- Al₂Zn₆InAg₃Te₁₂ [I4/mmm, No. 139]: ML-r2SCAN+rVV10 electron effective mass 0.180 mₑ
- MgGeN₂(100) (Pna2₁)/BaS(100) (Fm3̄m), lattice match 2: ML-r2SCAN+rVV10 with HSE06 band edges valence band offset (MgGeN₂ relative to BaS) -0.12 eV
- Fe3Sn3Au2O2 [Cc]: ML-HSE06 estimated band-gap energy 0.00 eV
- Si₀.₇₈₁₂₅Ge₀.₂₁₈₇₅/Si₀.₆₂₅Ge₀.₃₇₅ heterojunction, (001) orientation, at the in-plane lattice constant of Ge: ML-HSE06+SOC (remark: this method failed a lab check) valence band offset (Si₀.₇₈₁₂₅Ge₀.₂₁₈₇₅ relative to Si₀.₆₂₅Ge₀.₃₇₅) -0.08 eV
- CuAl₂(110) (I4/mcm) on a KSnAs(101̄0) (P6₃mc) substrate: ML-r2SCAN+rVV10 with HSE06 band edges (remark: this method failed a lab check) ΦBn 0.88 eV
- BiLaF₆ [R3̄, No. 148]: ML-r2SCAN electron effective mass 3.2 mₑ
- Sb₂As₂Te₅S [R3m, No. 160], (213̄1) surface: an ML model of the study of adsorption in HSE06+D4 (starting from r2SCAN's structures) HSE06-D4 adsorption energy of CO -0.23 eV
- crystalline Zr₃WC₄ in contact with a-ZrO₂, with 4.5 O/nm² at the interface: ML-r2SCAN (remark: a learned potential made the glass) unrelaxed work of separation 3.75 J m-2
- Fe5(AsO4)4 [P-1], (01-1) surface, from the bulk band edges: ML-r2SCAN+U ionisation energy 6.19 eV
- Sr₂PtBr [P2₁/m, No. 11]: ML-r2SCAN+rVV10 ħω_p 2.38 eV
- Sc2Pt on diamond(110): ML-r2SCAN with HSE06 band edges (remark: this method failed a lab check) ΦBn 4.33 eV
- HfGa₃/Si(001) stack: ML-r2SCAN interfacial energy 1.05 J m-2
- sodium tetrafluoroborate (NaBF₄) [P1̄, No. 2]: ML-r2SCAN (remark: without LO-TO splitting) maximum zone-center phonon frequency (no LO-TO splitting) 1133 cm^-1
- U2Au2Pb [P42/mnm], neutral U vacancy, U-rich: ML-r2SCAN energy of formation 1.79 eV
- cubic zirconium oxysulfide, I on the O site, Δμ at the growth limit of lowest defect ΔHf: ML-r2SCAN with HSE06 band edges (remark: further charges may be stable) energy of defect formation with the Fermi level at the gap centre 3.19 eV
- amorphous Zr₀.₅₂Te₀.₄₈O₂: ML-r2SCAN with HSE06's shift (remark: a learned potential made the glass; this method failed a lab check) estimated Tauc band gap 3.91 eV
- Mg₄Zn₃Pd₉Pt₄ [P3̄, No. 147], (022̄1) surface: ML-r2SCAN surface energy per unit area 1.54 J m-2
- Gd₃Al₂InSeO₈ [P2₁/m, No. 11]: ML-HSE06 estimated band-gap energy 3.28 eV
- amorphous Zr₀.₅₆Ca₀.₂₇La₀.₁₇O₁.₆₄: ML-r2SCAN with HSE06's shift (remark: a learned potential made the glass; this method failed a lab check) estimated Tauc band gap 5.26 eV
- MgScReN₄ [P2₁/c, No. 14]: ML-r2SCAN (remark: without LO-TO splitting) maximum zone-center phonon frequency (no LO-TO splitting) 991 cm^-1
- Sr2Mn2Zn24BiRh5 [P-43m]: ML-r2SCAN ħω_p 2.56 eV
- CaScInBr₆ [C2/m, No. 12]: ML-r2SCAN+rVV10 hole effective mass 0.93 mₑ
- Na₃Zr₆N₈ [P3̄m1, No. 164], (0001) surface: an ML model of the study of adsorption in HSE06 (starting from r2SCAN's structures) DFT-HSE06 adsorption energy of atomic fluorine -2.03 eV
- HgCd₃S₄ [Pmn2₁, No. 31]: ML-r2SCAN electron effective mass 0.136 mₑ
- Y5Au3 [Cmmm], (111) surface: ML-RPBE surface energy per unit area 0.90 J m-2
- In0.3125Al0.6875As0.3125P0.375Sb0.3125/In0.125Ga0.875P on GaAs(001): ML-HSE06+SOC (remark: this method failed a lab check) conduction band offset (In₀.₁₂₅Ga₀.₈₇₅P relative to In₀.₃₁₂₅Al₀.₆₈₇₅As₀.₃₁₂₅P₀.₃₇₅Sb₀.₃₁₂₅) 0.04 eV
- Fe5Ge3 [Cmcm], (001) surface: ML-r2SCAN work function 4.42 eV
- copper molybdate (CuMoO₄) [P2/c, No. 13], (1 0 0) surface: ML-r2SCAN surface energy per unit area 0.55 J m-2
- InAl₂Sb₃ [Cc, No. 9], Si on the Al site, Δμ at the growth limit of lowest defect ΔHf: ML-r2SCAN+rVV10 with HSE06 band edges (remark: further charges may be stable) energy of defect formation with the Fermi level at the gap centre 0.92 eV
- InSn [P21/c], (10-2) surface: ML-r2SCAN work function 4.09 eV
- Ca₃AlP₃ [Pnma, No. 62]: ML-r2SCAN (remark: without LO-TO splitting) maximum zone-center phonon frequency (no LO-TO splitting) 407 cm^-1
- amorphous Si₀.₂₉Al₀.₂₇Nb₀.₂₆Ti₀.₁₈O₂: ML-r2SCAN+rVV10 (remark: a learned potential made the glass) modulus of elasticity in tension 83 GPa